Machine-learning estimates, not calculations

Within estimated DFT (r2SCAN), Sr migration by the vacancy mechanism in MgO (Fm-3m) (rock-salt, on Mg's site, paired with a vacancy of Mg, charge -2) is found to have a migration barrier of 2.37 eV. A nearest-neighbor Al_La–Si_La pair in A-lanthanum(III) oxide was studied in estimated hybrid DFT (HSE06) (remark: shallow levels aren't counted), where its transition level above valence band (+2/+1) equals 0.67 eV. Cl on Te's site next to Mg on Cd's site in zinc-blende CdTe (F-43m) was studied in ML-predicted hybrid DFT (HSE06), where its binding energy (positive if they attract) (Cl_Te(+1) + Mg_Cd(0) → Cl_Te–Mg_Cd(+1)) equals 0.24 eV. Within ML-estimated hybrid DFT (HSE06), a nearest-neighbor Ga_N–Sr_B pair in cubic boron nitride (remark: shallow levels aren't counted) is found to have a transition level above valence band (+2/+1) of 1.42 eV. A nearest-neighbor K_Ga–H_i pair in zinc-blende gallium(III) antimonide was studied in surrogate hybrid DFT (HSE06), where its binding energy (positive if they attract) (K_Ga(0) + H_i(+1) → K_Ga–H_i(+1)) equals 0.68 eV. A nearest-neighbor As_Ge–Se_Ge pair in alpha-germanium was studied in ML-predicted hybrid DFT (HSE06) (remark: shallow levels aren't counted), where its transition level below conduction band (+2/+1) equals 0.51 eV. A nearest-neighbor Be_Si–O_i pair in alpha-quartz silicon(IV) oxide (P3221) was studied in ML-hybrid DFT (HSE06) (remark: shallow levels aren't counted), where its transition level above valence band (-2/-4) equals 5.98 eV. A nearest-neighbor Sn_Ga–Te_O pair in beta-gallia was studied in surrogate hybrid DFT (HSE06), where its binding energy (positive if they attract) (Sn_Ga(+1) + Te_O(0) → Sn_Ga–Te_O(+1)) equals -0.12 eV.